Neural-network predictions for possibly hypothetical materials (not first-principles results):

When Si0.34375Ge0.65625/GaAs on Si0.5Ge0.5(001) is calculated with ML-HSE06 with spin–orbit coupling (remark: this method failed a lab check), the VBO (first layer relative to the second layer) is 0.20 eV. When Bi9S6O26 (P1) is calculated with ML-r²SCAN, the CBM effective mass is 4.0 mₑ. When La7Si9OsAu18 (R3m) is calculated with ML-r²SCAN, the bulk modulus is 108 GPa. We ran ML-r²SCAN on Y in hcp Co at 700 K and found that its free energy of grain boundary segregation is -1.36 eV. We ran ML-r2SCAN+rVV10 on P4/mmm BaNb4O6 (001)/Pnma Ru4Si3 (001) (remark: this method failed a lab check) and found that its ideal work of separation (W_sep) is 1.71 J/m^2. When Im-3m Cs (100)/I-42d MgGeAs2 (001) is calculated with ML-r2SCAN+rVV10 (remark: this method failed a lab check), the ideal work of separation (W_sep) is 1.11 J/m^2. We ran ML-r2SCAN+rVV10 on a Mg2Co(105) slab (I4/mmm) and found that its surface energy is 1.05 J/m^2. We ran ML-r²SCAN on the β-Ga2O3 (100)–Y3Si5 interface and found that its interfacial energy is -3.39 J/m^2. We ran ML-HSE06 with spin–orbit coupling on Al0.875Ga0.125As0.9375Sb0.0625/InAsP (P fraction 0.6875) on a (001) In0.25Ga0.75As substrate (remark: this method failed a lab check) and found that its CBO (second layer relative to the first layer) is -0.55 eV. We ran ML-r2SCAN+U+rVV10 on TlCr(CO3)(SeO3) (P31c) and found that its modulus of rigidity is 24.5 GPa. We ran ML-r²SCAN on Ag at infinite dilution in Hf (P6/mmm) and found that its enthalpy of solution from the pure element is 0.46 eV. We ran ML-r2SCAN+rVV10 on the (111) surface of TiV2B2 (P4/mbm) and found that its surface energy is 3.55 J/m^2.